However they are worded, all statements below give machine-learned estimates of the named method's results, not calculations or measurements. Some random noise has been added.

With surrogate DFT (r2SCAN), the work of separation (relaxed separated slabs minus the joined interface, per unit area, with the impurity on its preferred side) for the Cd(0001)/FeSi-type RhSi(001) stack with boron at an areal density of 13.7 nm^-2 between the layers (remark: not checked against measurements) is about 0.7 J/m².
Estimated relaxed work of adhesion for the Os(0001)/Co2Si-type Ni2Si(210) junction incorporating 10.5 chromium atoms per square nanometre (remark: not checked against measurements) (surrogate DFT (r2SCAN)): 3.48 J/m².
For the relaxed separation energy per unit area of the Al(001)/rock salt-type HfC(110) interface after the addition of an amount of boron equivalent to 1/3 ML (remark: this method has passed no lab check, and failed one on pairs that react), surrogate r2SCAN+rVV10 yields about 2.86 J/m².
Using surrogate DFT (r2SCAN), we find that the film-substrate work of separation (including relaxation, with the impurity remaining on the surface where it is more stable) for the interface between Sc(0001) and TaN-terminated TaN(0001) (ε-TaN type) containing a sheet density of 4.3e14 oxygen atoms per cm² (remark: not checked against measurements) is 4.77 J/m².
With exchange and correlation described by surrogate DFT (r2SCAN), the work of separation (relaxed, with the impurity staying on whichever surface gives the lower energy) for monoclinic tungsten trioxide-type WO3(010) coated with Pt(111), with carbon at an areal density of 10.8 nm^-2 at the boundary (remark: not checked against measurements) is about 0.6 J/m².
This section concerns the interface between Hf(0001) and FeSi-type CoSi(001) containing 9.4e14 atoms/cm² of magnesium (remark: not checked against measurements), whose interfacial work of separation (both surfaces relaxed, impurity retained by the one that binds it more strongly) in surrogate DFT (r2SCAN) is 2.1 J/m².
Modelling Co(0001) on B-type pentoxide-type Ta2O5(100) with 13.7 carbon atoms per square nanometre trapped beneath the film (remark: this method failed a lab check: a work of adhesion's change between two substrates) with surrogate r2SCAN+rVV10, one finds that the relaxed separation work is 0.7 J/m².
The relaxed film-substrate work of separation for a layer of In(101) on a substrate of Al-terminated aluminium diboride-type AlB2(0001) with fluorine at 0.57 monolayer coverage sandwiched between them (remark: this method has passed no lab check, and failed one on pairs that react), according to surrogate r2SCAN+rVV10, is 0.7 J/m².
Note that the surrogate DFT (r2SCAN) relaxed work of adhesion for the Sn(100)/rock salt-type HfC(001) stack with 0.58 ML of chlorine between the layers (remark: not checked against measurements) is 0.6 J/m².
According to surrogate DFT (r2SCAN), the relaxed separation work (lower of the values for leaving the impurity on the film or on the substrate) for a film of Au(111) on bixbyite-type Sc2O3(110) with boron at 0.83 monolayer coverage at the interface (remark: not checked against measurements) equals about 1.66 J/m².
